A fitted model's guesses for known or invented materials (not simulated directly).

BiPoNbO6 in P1 was studied in ML-r2SCAN, where its isotropic average of the lattice thermal conductivity tensor at 300 K without isotopic disorder (phonon Boltzmann equation, r2SCAN meta-GGA) equals 1.68 W/(m·K).